Estimates for ideal, clean interfaces

## RbN3 (001)/CsAu (110) interface
ML-estimated r2SCAN+rVV10 results
work of separation: 0.4 J/m²

## TmIn3 (110)/tetragonal HfO2 (001) interface
ML-estimated r2SCAN+rVV10 results
remark: this method failed a lab check: work of separation
work of separation: 1.2 J/m²

## Pm-3m HfRu(110) on P4/mmm PdHg(101)
ML-estimated r2SCAN+rVV10 results
work of separation: 3.1 J/m²

## Mg2Ge (110)/AcOBr (001) interface
ML-estimated r2SCAN+rVV10 results
work of separation: 0.3 J/m²

## TiB2 (10-11)/tetragonal HfO2 (100) interface
ML-estimated r2SCAN+rVV10 results
remark: this method failed a lab check: work of separation
work of separation: 1.7 J/m²

## Pm-3m NbIr3(100) on Fd-3m LaMg2(100)
ML-estimated r2SCAN+rVV10 results
work of separation: 4 J/m²

## La (111) on top of NaTaO3 (010)
ML-estimated r2SCAN+rVV10 results
remark: this method failed a lab check: a work of adhesion's change between two substrates
work of separation: 1.2 J/m²

## ZrSi (010)/LaSF (001) interface
ML-estimated r2SCAN+rVV10 results
remark: this method failed a lab check: work of separation
work of separation: 0.6 J/m²

## SrAg5 (0001)/SmRh (111) interface
ML-estimated r2SCAN+rVV10 results
work of separation: 2.2 J/m²

## P63/mmc Cd(10-11) on I4/mmm ZrAl3(001)
ML-estimated r2SCAN+rVV10 results
work of separation: 1.9 J/m²

## Ti2N (210)/InGaN2 (100) [wurtzite (11-20)] interface
ML-estimated r2SCAN+rVV10 results
remark: this method failed a lab check: work of separation
work of separation: 3.4 J/m²

## P63/mmc TaS2(0001) on P63/mmc NbSe2(0001)
ML-estimated r2SCAN+rVV10 results
work of separation: 0.4 J/m²